According to ML-r²SCAN shifted to the HSE06 gap, Zn2LiNa3F8 (#14) has a refractive index in the long-wavelength limit of 1.414. At the ML-r²SCAN shifted to the HSE06 gap level, CaCdMo2WO11 (P1) shows a refractive index in the long-wavelength limit of 2.10. At the ML-r²SCAN+rVV10 shifted to the HSE06 gap level, SnGe2Se2Te (#62) shows a refractive index in the long-wavelength limit of 3.80. According to ML-r²SCAN shifted to the HSE06 gap, Zr2N2Se (Immm) has a refractive index in the long-wavelength limit of 2.76. According to ML-r²SCAN+rVV10 shifted to the HSE06 gap, NbHSeS (R3m) has a refractive index in the long-wavelength limit of 3.18. At the ML-r²SCAN+rVV10 shifted to the HSE06 gap level, C2H2Mn3I2N3 (P2/c) shows a refractive index in the long-wavelength limit of 2.13. According to ML-r²SCAN+U shifted to the HSE06 gap, Ag6CdF12 (P-1) has a refractive index in the long-wavelength limit of 2.75. At the ML-r²SCAN shifted to the HSE06 gap+SOC level, ZrNI (#166) shows a refractive index in the long-wavelength limit of 2.62. According to ML-r²SCAN shifted to the HSE06 gap, V2CaO4 (#64) has a refractive index in the long-wavelength limit of 2.19. At the ML-r²SCAN+rVV10 shifted to the HSE06 gap level, GaIn9CaTe12S7 (#125) shows a refractive index in the long-wavelength limit of 2.99. According to ML-r²SCAN shifted to the HSE06 gap, alpha-W2La2O9 has a refractive index in the long-wavelength limit of 2.14. At the ML-r²SCAN+U shifted to the HSE06 gap level, SnCoV2AsC4O18 (#1) shows a refractive index in the long-wavelength limit of 1.90. At the ML-r²SCAN+rVV10 shifted to the HSE06 gap level, Bi3LaRa3 (#198) shows a refractive index in the long-wavelength limit of 3.45. At the ML-r²SCAN+U shifted to the HSE06 gap level, NiTi2Rb3PCO10 (#2) shows a refractive index in the long-wavelength limit of 1.76. According to ML-r²SCAN+U shifted to the HSE06 gap, CaAgCoF6 (C2/c) has a refractive index in the long-wavelength limit of 1.71. At the ML-r²SCAN shifted to the HSE06 gap level, AgSbO3 (#57) shows a refractive index in the long-wavelength limit of 2.05. At the ML-r²SCAN+rVV10 shifted to the HSE06 gap level, Hf2TeS4 (#8) shows a refractive index in the long-wavelength limit of 3.08. According to ML-r²SCAN shifted to the HSE06 gap, LaCs2RbF6 (#146) has a refractive index in the long-wavelength limit of 1.462. At the ML-r²SCAN+rVV10 shifted to the HSE06 gap level, Sn4Ca3Li3Fr3Se8S2 (#143) shows a refractive index in the long-wavelength limit of 2.52. According to ML-r²SCAN shifted to the HSE06 gap, P3TaO9 (Cc) has a refractive index in the long-wavelength limit of 1.68. According to ML-r²SCAN+U shifted to the HSE06 gap, MoCrAlSF10 (#4) has a refractive index in the long-wavelength limit of 1.582. According to ML-r²SCAN shifted to the HSE06 gap, Sr2Ce2H3F9 (Fm-3m) has a refractive index in the long-wavelength limit of 1.537. At the ML-r²SCAN shifted to the HSE06 gap level, LiSbMoO6 (#163) shows a refractive index in the long-wavelength limit of 2.24. According to ML-r²SCAN+rVV10 shifted to the HSE06 gap, Ca3SnI8 (R-3m) has a refractive index in the long-wavelength limit of 2.12.